Predictions of a model fitted to DFT for materials that may not exist (not simulated directly)

Ag3TaTe3Se in Pmn21, Mg interstitial
functional: an ML model of the study of a defect (r²SCAN, against HSE06's band edges)
remark: further charges may be stable
ΔEf of the defect at midgap under optimal growth conditions for its formation: 2.56 eV

YMo2N5 in Cmcm, (010) surface
functional: ML-r2SCAN meta-GGA
E_vac − EF: 4.93 eV

VRhPdAg in P4mm
functional: ML-r2SCAN meta-GGA
formation enthalpy: -0.21 eV atom⁻¹

BiTa3O9 in Pnma
functional: ML-r2SCAN meta-GGA
formation enthalpy: -2.77 eV atom⁻¹

Pt2AgGe4 in C2/m, (001) facet
functional: ML-r2SCAN meta-GGA
surface energy σ: 0.81 J/m2

AlP/In0.125Al0.625Ga0.25N heterojunction, pseudomorphic on AlN(0001)
functional: ML-HSE06 + spin-orbit coupling
remark: this method failed a lab check
CBM of In0.125Al0.625Ga0.25N relative to AlP: 0.34 eV

glassy lanthanum yttrium hafnium oxide (La0.76Y0.21Hf0.03O1.515)
functional: ML-r²SCAN with HSE06's shift
remark: a learned potential made the glass; this method failed a lab check
estimated E_Tauc: 4.96 eV

NaBa2B5O10 in P21/m
functional: ML-r2SCAN meta-GGA
electronic contribution to the dielectric constant: 2.72